# Predictions of a model fitted to DFT for known or invented materials

Q: What does ML-r2SCAN+rVV10 give for a neutral Mn-site vacancy in ScMn6In2Ag3Se8S4 (P21/c) (Mn-rich)?
A: The formation energy E_f is 2.3 eV.

Task: estimate the ML-r²SCAN result for a neutral H-site vacancy in Na3B3O5(OH)2 (Pnma) (H-rich).
Answer: formation energy E_f 3.0 eV